A fitted model's guesses for possibly hypothetical materials (not simulated directly):

ML-HSE06 with spin–orbit coupling gives the In₀.₁₈₇₅Ga₀.₈₁₂₅As₀.₀₆₂₅Sb₀.₉₃₇₅–Al₀.₁₈₇₅Ga₀.₈₁₂₅Sb heterointerface, strained to InAs (001) (remark: this method failed a lab check) a VBO (first layer relative to the second layer) of 0.11 eV.

ML-HSE06 with spin–orbit coupling gives the In₀.₁₈₇₅Al₀.₅Ga₀.₃₁₂₅P–Zn₀.₇₅Cd₀.₂₅S₀.₄₃₇₅Se₀.₅₆₂₅ heterointerface, strained to GaAs (001) (remark: this method failed a lab check) a VBO (first layer relative to the second layer) of 0.47 eV.

ML-HSE06 with spin–orbit coupling gives the GaAs–Al₀.₀₆₂₅Ga₀.₉₃₇₅As heterointerface, strained to InP (001) (remark: this method failed a lab check) a VBO (first layer relative to the second layer) of 0.03 eV.

ML-HSE06 with spin–orbit coupling gives In0.75Al0.125Ga0.125As/GaAs0.5625Sb0.4375 on GaSb(001) (remark: this method failed a lab check) a VBO (first layer relative to the second layer) of -0.43 eV.